Estimated by a model fitted to DFT

Al2O3 in R-3c, Si migration by the vacancy mechanism, corundum, on O's site, paired with a vacancy of O, charge 0 by ML-predicted DFT-r2SCAN => migration barrier 3.59 eV
HfO2 in Pca21, Re on Hf's site next to Si on Hf's site by estimated DFT-HSE06 => binding energy (positive if they attract) (Re_Hf(-2) + Si_Hf(-2) → Re_Hf–Si_Hf(-4)) -0.15 eV
ZB gallium(III) arsenide, boron-on-gallium substitution complexed with a fluorine-on-arsenic substitution (BGa–FAs) by surrogate DFT-HSE06 => binding energy (positive if they attract) (B_Ga(0) + F_As(0) → B_Ga–F_As(0)) 0.47 eV
4H-carborundum, chlorine interstitial defect complexed with an iron interstitial defect (Cl_i–Fe_i) by ML-DFT-HSE06 => binding energy (positive if they attract) (Cl_i(+1) + Fe_i(+1) → Cl_i–Fe_i(+2)) 0.07 eV